# ML estimates for materials that may not exist (not simulated directly)

* tetragonal Ba4AgZn (P4/mmm): ML-r2SCAN+rVV10 −ε_1/ε_2 at 633 nm 0.47
* tetragonal Pt8Al (I4/mmm): ML-r2SCAN meta-GGA −ε_1/ε_2 at 633 nm 0.67
* NdNi2Sn2 (I4/mmm): ML-r2SCAN meta-GGA −ε_1/ε_2 at 633 nm 0.00
* trigonal Al6RhCu2 (P-3m1): ML-r2SCAN meta-GGA −ε_1/ε_2 at 633 nm 0.21
* trigonal ZrTi6W2 (P-3m1): ML-r2SCAN meta-GGA −ε_1/ε_2 at 633 nm 0.13
* orthorhombic Ta3Mn (Immm): ML-r2SCAN meta-GGA −ε_1/ε_2 at 633 nm 0.03
* orthorhombic Ca2Fe5Hf4 (Fmmm): ML-r2SCAN meta-GGA −ε_1/ε_2 at 633 nm 0.03
* PtAu5Zn2 (Pbam): ML-r2SCAN meta-GGA −ε_1/ε_2 at 633 nm 0.63
* orthorhombic AlGa6Mg (Amm2): ML-r2SCAN meta-GGA −ε_1/ε_2 at 633 nm 1.86
* orthorhombic YNiAl2 (Cmcm): ML-r2SCAN meta-GGA −ε_1/ε_2 at 633 nm 0.11
* Ba4Al3Cd3Ga2Au8 (P4/mmm): ML-r2SCAN meta-GGA −ε_1/ε_2 at 633 nm 0.52
* cubic YMn2In (Fm-3m): ML-r2SCAN meta-GGA −ε_1/ε_2 at 633 nm 0.40
* TaNb6Mo2Ir3Se6 (Cmmm): ML-r2SCAN meta-GGA −ε_1/ε_2 at 633 nm 0.00
* tetragonal Pd9In2Bi (P4/mmm): ML-r2SCAN meta-GGA −ε_1/ε_2 at 633 nm 0.32
* orthorhombic La2Pt4Ga3 (Cmce): ML-r2SCAN meta-GGA −ε_1/ε_2 at 633 nm 0.09
* HoRu6Rh5C2 (Pmmm): ML-r2SCAN meta-GGA −ε_1/ε_2 at 633 nm 0.45